Estimates for ideal, clean interfaces

With ML-predicted r²SCAN+rVV10, we obtain for a tetragonal MnIr(110)/fcc Pt(111) junction a work of separation W_sep of 4.99 J/m².
Calculations on P4/mmm PdHg(101) on P63/mmc Ru(10-10) with ML-predicted r²SCAN+rVV10 yield a work of separation W_sep of 3.09 J/m².
With ML-predicted r²SCAN+rVV10, we obtain for a tetragonal Mo5Si3(110)/α-BiNbO4(110) junction (remark: this method failed a lab check: work of separation) a work of separation W_sep of 2.44 J/m².
Calculations on a rhombohedral PdCoO2(01-12)/cubic Li2S(110) junction with ML-predicted r²SCAN+rVV10 (remark: this method failed a lab check: work of separation) yield a work of separation W_sep of 0.93 J/m².
Calculations on a monoclinic CuAl(001)/hexagonal C(0001) junction with ML-predicted r²SCAN+rVV10 yield a work of separation W_sep of 0.47 J/m².
Calculations on a rutile RuO2(110)/rhombohedral TlSbTe2(0001) junction with ML-predicted r²SCAN+rVV10 (remark: this method failed a lab check: work of separation) yield a work of separation W_sep of 0.58 J/m².
Calculations on Cmcm TaB(010) on Fm-3m ThN(111) with ML-predicted r²SCAN+rVV10 yield a work of separation W_sep of 3.98 J/m².
Calculations on a cubic Ti2C(100)/monoclinic Co2Al9(001) junction with ML-predicted r²SCAN+rVV10 yield a work of separation W_sep of 3.7 J/m².
With ML-predicted r²SCAN+rVV10, we obtain for P63/mmc Ti2GaC(0001) on Pnma BaCu2Se2(100) (remark: this method failed a lab check: work of separation) a work of separation W_sep of 3.37 J/m².
Calculations on Al(111) deposited on YPO4(100) with ML-predicted r²SCAN+rVV10 (remark: this method failed a lab check: a work of adhesion's change between two substrates) yield a work of separation W_sep of 0.6 J/m².
Calculations on P63/mmc Hf(10-11) on F-43m AlAs(100) with ML-predicted r²SCAN+rVV10 (remark: this method failed a lab check: work of separation) yield a work of separation W_sep of 2.78 J/m².
With ML-predicted r²SCAN+rVV10, we obtain for a fcc Al(100)/hexagonal K3Bi(10-10) junction (remark: this method failed a lab check: work of separation) a work of separation W_sep of 0.52 J/m².